## Ca2LaAg5S6 in C2/m, at 300 K
ML-DFT (r2SCAN) results
heat-capacity-weighted anharmonic linewidth (% of frequency): 7.85